# Properties predicted by machine learning

With ML-r2SCAN shifted to the HSE06 gap, we obtain for BaBi4O7 [Pmn21] a long-wavelength refractive-index anisotropy of 0.08. With ML-r2SCAN+rVV10 shifted to the HSE06 gap, we obtain for BaTlSBr [R-3m, No. 166] a long-wavelength refractive-index anisotropy of 0.03. Calculations on ZnBaS2 [Cmcm, No. 63] with ML-r2SCAN+rVV10 shifted to the HSE06 gap yield a long-wavelength refractive-index anisotropy of 0.07. Calculations on Cs2Zr(BrO3)6 [R-3] with ML-r2SCAN shifted to the HSE06 gap yield a long-wavelength refractive-index anisotropy of 0.023. Calculations on C5H4N4Nd [P2_1/c, No. 14] with ML-r2SCAN+rVV10 shifted to the HSE06 gap yield a long-wavelength refractive-index anisotropy of 0.21. With ML-r2SCAN+rVV10 shifted to the HSE06 gap, we obtain for BeAtCl [Ima2, No. 46] a long-wavelength refractive-index anisotropy of 0.12. Calculations on VSI7 [P1, No. 1] with ML-r2SCAN+U+rVV10 shifted to the HSE06 gap yield a long-wavelength refractive-index anisotropy of 0.5. Calculations on C18H13I [P-1, No. 2] with ML-r2SCAN+rVV10 shifted to the HSE06 gap yield a long-wavelength refractive-index anisotropy of 0.4. Calculations on FrPuTiSb2O9 [P21/c] with ML-r2SCAN shifted to the HSE06 gap yield a long-wavelength refractive-index anisotropy of 0.07. With ML-r2SCAN+rVV10 shifted to the HSE06 gap, we obtain for Ga3CsCl8 [C2/m, No. 12] a long-wavelength refractive-index anisotropy of 0.03. With ML-r2SCAN shifted to the HSE06 gap, we obtain for Zn2TeI3 [P2_1/c, No. 14] a long-wavelength refractive-index anisotropy of 0.11. Calculations on CoGeF6 [C2/m, No. 12] with ML-r2SCAN+rVV10 shifted to the HSE06 gap yield a long-wavelength refractive-index anisotropy of 0.010.